Machine-learning estimates, not calculations

| formula | theory | work of separation per unit area [J m-2] |
|---|---|---|
| film of TmMg(100) (Pm-3m) on LuIr2(111) (Fd-3m) | ML-predicted r2SCAN+rVV10 | 4.12 |
| Pnma SrY2O4(001) on Fd-3m ZnAl2O4(110) | ML-predicted r2SCAN+rVV10 | 1.85 |